Source of all values: a machine-learned model estimating the named method's output, not calculations or measurements. Some random noise has been added.

According to estimated r2SCAN+rVV10, the work of adhesion (energy per area to part the interface into relaxed surfaces, leaving the impurity where the energy is lower) for the Bi(0001)/fluorite-type CoSi2(110) boundary decorated with C at a dose of 7.5e14 cm^-2 (remark: this method has passed no lab check, and failed one on pairs that react) equals 0.3 J/m2.
For the binding energy (separated minus paired, all defects neutral) for the 1NN complex of Te on the O sublattice with a single N interstitial in MgO, the estimated HSE06 value is about 0.15 eV.
The estimated HSE06 result for the neutral-state binding energy of the 1NN complex of a single Ni atom replacing Cd with Pd at an interstitial site in CdTe (F-43m) is 0.8 eV.
Using estimated r2SCAN, we find that the interfacial dopant segregation energy for the C interstitial at an interface site in the amorphous CaO/Si(001) stack (remark: an idealized interface; a learned potential made the glass) is -1.1 eV.
Result for the defect in Ge made by adding Cl at an interstitial site to a dopant-vacancy complex of composition BiV (remark: all defects neutral), estimated HSE06 level, incremental interstitial binding energy: 2.5 eV.
Next is an overlayer of Sn(100) on Ti-ended Ti5Si3(0001) (Mn5Si3 structure) with Cl at an areal density of 8.4 nm^-2 at the buried interface (remark: not checked against measurements), where estimated r2SCAN puts the relaxed separation energy per unit area at 0.1 J/m².
With the estimated HSE06 functional, the interstitial binding energy (relative to the existing neutral cluster and a distant neutral interstitial, positive if bound) for a single Ti interstitial held at a vacancy whose nearest neighbours include one Sb in germanium works out to 3.10 eV.
